Within ML-DFT (r2SCAN), LaCuAuIn in F4̄3m, No. 216 is found to have a shear modulus of 17.8 GPa.

Hf₉ZnGe₂P₁₄ in P3̄m1, No. 164 was studied in ML-hybrid DFT (HSE06), where its estimated band gap equals 0.00 eV.

Within ML-r2SCANh, Ba₅B₄O₁₀F₂ in C2/c, No. 15 is found to have a formation energy of -3.20 eV per atom.

Ba₂DyV₃O₁₁ in P2₁/c, No. 14 (T = 300 K) was studied in ML-DFT (r2SCAN), where its isotopically pure lattice thermal conductivity equals 1.17 W/(m K).

Within ML-DFT (r2SCAN), the (120) surface of Cr4NbB6 in Cmmm is found to have a work function of 4.69 eV.

a film of GaP(110) on CaI₂(0001) was studied in ML-r2SCAN+rVV10 (remark: this method failed a lab check), where its work of separation equals 0.19 J/m².

The (3 2 1) facet of MgRu₄Ge₃ in Im3̄m, No. 229 was studied in ML-DFT (r2SCAN), where its surface energy equals 1.93 J/m².

KP₃ in P1, No. 1 was studied in ML-hybrid DFT (HSE06), where its electronic permittivity equals 4.91.

A zinc self-interstitial in LiZn₂RuH₇ in P6₃/mmc, No. 194 was studied in ML-hybrid DFT (HSE06) (remark: further charges may be stable), where its transition level above valence band (+1/0) equals 2.72 eV.

BaMn(CO₃)₂ in P1̄, No. 2 was studied in ML-hybrid DFT (HSE06), where its estimated band gap equals 5.28 eV.

CaCr2PdF10 in P63 was studied in ML-hybrid DFT (HSE06), where its electronic permittivity equals 2.50.

Within ML-r2SCAN+rVV10, amorphous H58C31Si11 at 1.887 g/cm³ (remark: a learned potential made the glass) is found to have a formation energy of -0.09 eV/atom.

amorphous 80HfO₂-9.2ZrO₂-8.2SiO₂-2.6Lu₂O₃ (mol%) was studied in ML-r2SCAN+rVV10 (remark: a learned potential made the glass), where its Young's modulus equals 141 GPa.

CaAu₂Si₄O₁₂ in P1, No. 1 was studied in ML-r2SCAN+U, where its bulk modulus equals 55 GPa.

The (2 0 1̄) facet of InGa₃S₄ in P2₁/m, No. 11 was studied in ML-r2SCAN+rVV10, where its surface energy equals 0.36 J/m².

Nd₂WO₆ in Cm, No. 8 was studied in ML-hybrid DFT (HSE06), where its electronic permittivity equals 4.09.

Ba3Al2O6 in P1 was studied in ML-hybrid DFT (HSE06), where its static dielectric constant equals 14.5.

Within ML-r2SCAN+rVV10, bilayer MgBr2 (group 164) (remark: this method failed a lab check) is found to have a work of separation of 0.175 J/m².

The (11-20) surface of MgSe in P-62m (from the bulk band edges) was studied in ML-DFT (r2SCAN), where its ionization potential equals 5.89 eV.

Si(111) covered by ScCu, with F segregated at the interface was studied in ML-DFT (r2SCAN), where its interface energy equals -1.65 J/m².

The (0001) facet of Al₄Rh₂O₉ in P3̄c1, No. 165 was studied in ML-DFT (r2SCAN), where its ionization potential equals 5.34 eV.

R-3c LaCuO3(10-14) on Fd-3m C(100) was studied in ML-r2SCAN+rVV10 with HSE06 band edges (remark: this method failed a lab check), where its electron barrier equals 4.28 eV.

Rh(111)/LiNbO₃(112̄0) was studied in ML-r2SCAN+rVV10 (remark: this method failed a lab check), where its work of separation equals 1.38 J/m².

Within ML-r2SCAN+rVV10 with HSE06 band edges, the Pd(111)/BAs(110) contact (remark: this method failed a lab check) is found to have an electron barrier of 1.33 eV.